Estimates for ideal, clean interfaces

film of CsCl-type ThTe(110) on orthorhombic LaGaO3(100) by ML-predicted r²SCAN+rVV10 (remark: this method failed a lab check: work of separation) → separation work 1.98 J/m²
film of monoclinic TiO(001) on trigonal NiTe2(0001) by ML-predicted r²SCAN+rVV10 → separation work 1.6 J/m²
YSi(010)/Cd(0001) interface by ML-predicted r²SCAN+rVV10 (remark: this method has passed no lab check, and failed one on pairs that react) → ideal work of separation (W_sep) 1.54 J/m²
film of tetragonal FeNi(001) on bcc Cs(100) by ML-predicted r²SCAN+rVV10 → separation work 0.81 J/m²